Estimates from a network trained on simulations for known or invented materials (not first-principles results)

| crystal | space group | case | method | E_f (close antisite pair) [eV] |
|---|---|---|---|---|
| Sr₅ZnO₆ | C2/m | Zn_Sr + Sr_Zn antisite pair, charge: 0 | ML-DFT (r2SCAN) | 1.1 |
| SnMo₂O₆ | I-42m | Sn_Mo + Mo_Sn antisite pair, charge: 0 | ML-DFT (r2SCAN) | 2.5 |
| Y₃Co₁₁B₄ | P6/mmm | B_Co + Co_B antisite pair, charge: 0 | ML-DFT (r2SCAN) | 1.7 |
| GaMo4S8 | C2/m | Ga and Mo on each other's sites, charge: 0 | ML-DFT (r2SCAN) | 3.0 |
| Y4MgN3 | P63/mmc | Y and Mg on each other's sites, charge: 0 | ML-DFT (r2SCAN) | 2.0 |
| Sc₅Se₂S₆ | P4₃32 | S_Se + Se_S antisite pair, charge: 0 | ML-r2SCAN+rVV10 | -0.1 |
| Mg2Ru3Al | Cmmm | Al and Mg on each other's sites, charge: 0 | ML-DFT (r2SCAN) | 0.1 |
| Ca4Al2Si2O11 | C2 | Al and Si on each other's sites, charge: 0 | ML-DFT (r2SCAN) | 1.5 |
| Ti5C3 | I4/mcm | C and Ti on each other's sites, charge: 0 | ML-DFT (r2SCAN) | 10.4 |
| LuTaO₄ | P2/c | Lu_Ta + Ta_Lu antisite pair, charge: 0 | ML-DFT (r2SCAN) | 2.4 |
| CaZn2Sb2 | Pnma | Sb and Zn on each other's sites, charge: 0 | ML-r2SCAN+rVV10 | 2.3 |
| SrCuInP₂ | C2/m | In_Cu + Cu_In antisite pair, charge: 0 | ML-r2SCAN+rVV10 | 1.1 |
| Rh₃PdIn₄ | Im-3m | Rh_Pd + Pd_Rh antisite pair, charge: 0 | ML-DFT (r2SCAN) | 0.1 |
| CaMoO₃ | Pnma | Ca_Mo + Mo_Ca antisite pair, charge: 0 | ML-r2SCAN+U | 2.2 |
| CuW | C2/m | W and Cu on each other's sites, charge: 0 | ML-DFT (r2SCAN) | 1.8 |
| Al2ZnSi7Ge2 | P2/c | Si and Zn on each other's sites, charge: 0 | ML-DFT (r2SCAN) | 0.8 |
| InGa₇Pd₂Au₁₄ | I4/mmm | Au_Ga + Ga_Au antisite pair, charge: 0 | ML-DFT (r2SCAN) | 0.0 |
| RuSi₂ | P6₃/mmc | Si_Ru + Ru_Si antisite pair, charge: 0 | ML-DFT (r2SCAN) | 2.6 |
| Hg₂CdMgS₄ | I-42m | Cd_Hg + Hg_Cd antisite pair, charge: 0 | ML-DFT (r2SCAN) | 0.0 |
| BiSc₃Se₆ | P2₁/m | Sc_Bi + Bi_Sc antisite pair, charge: 0 | ML-r2SCAN+rVV10 | 0.5 |
| MoAs₂MnAl₂ | P4mm | Mn_Mo + Mo_Mn antisite pair, charge: 0 | ML-DFT (r2SCAN) | 0.4 |
| Nb₈Os | I4/mmm | Os_Nb + Nb_Os antisite pair, charge: 0 | ML-DFT (r2SCAN) | 0.2 |
| TiAu | Pmma | Au_Ti + Ti_Au antisite pair, charge: 0 | ML-DFT (r2SCAN) | 1.4 |
| Sc₂Zn₃Ge₂ | Pnnm | Zn_Sc + Sc_Zn antisite pair, charge: 0 | ML-DFT (r2SCAN) | 1.9 |